Approximate values: calculated results with some random noise added.

Applied to In on the Ga site adjacent to Zn on the Ga site in monoclinic Ga₂O₃, approximate DFT-HSE06 gives the binding energy (positive if they attract) (between neutral defects) as about -0.36 eV.
This section concerns B on the Si site adjacent to a N vacancy in beta-Si₃N₄, whose binding energy (positive if they attract) (between neutral defects) in approximate DFT-HSE06 is 4.84 eV.
Entry for Ca on Hf's site next to N on O's site in monoclinic HfO2 (P21/c) (remark: the host may rearrange around Ca_Hf(0)): approximate DFT-HSE06 binding energy (positive if they attract) (between neutral defects) = 3.04 eV.
The binding energy (positive if they attract) (between neutral defects) that approximate DFT-HSE06 assigns to Cl on the O site adjacent to Zn on the Cu site in cuprite (Cu₂O) is 1.20 eV.
Estimated binding energy (positive if they attract) (between neutral defects) for Be on the Al site adjacent to Si on the Al site in wurtzite AlN (P6₃mc, no. 186) (approximate DFT-HSE06): about 5.4 eV.
In approximate DFT-HSE06, the binding energy (positive if they attract) (between neutral defects) associated with Ga on Sn's site next to Nb on Sn's site in rutile SnO2 (P42/mnm) is about 2.92 eV.
Note that the approximate DFT-HSE06 binding energy (positive if they attract) (between neutral defects) for Mg on Al's site next to a vacancy of Al in rhombohedral LaAlO3 (R-3c) (remark: the host may rearrange around Mg_Al–v_Al(0)) is 1.80 eV.
This section concerns Ca on Zr's site next to Ti on Zr's site in monoclinic ZrO2 (P21/c) (remark: the host may rearrange around Ca_Zr–Ti_Zr(0); the host may rearrange around Ca_Zr(0)), whose binding energy (positive if they attract) (between neutral defects) in approximate DFT-HSE06 is 0.6 eV.
Method: approximate DFT-HSE06; property: binding energy (positive if they attract) (between neutral defects); structure: Li on the Zn site adjacent to Sn on the Ga site in InGaZnO₄ (P2/m, no. 10, long-range-ordered alloy); value: 3.3 eV.
This section concerns Mg on the B site adjacent to a N vacancy in h-BN (P6₃/mmc, no. 194), whose binding energy (positive if they attract) (between neutral defects) in approximate DFT-HSE06 is about 6.84 eV.
Within approximate DFT-HSE06, the binding energy (positive if they attract) (between neutral defects) for B on the Ga site adjacent to C on the N site in wurtzite GaN comes to 0.9 eV.
Turning to La on the Zr site adjacent to N on the O site in HfZrO₄ (Pc, no. 7, long-range-ordered alloy), the approximate DFT-HSE06 binding energy (positive if they attract) (between neutral defects) amounts to about 1.4 eV.
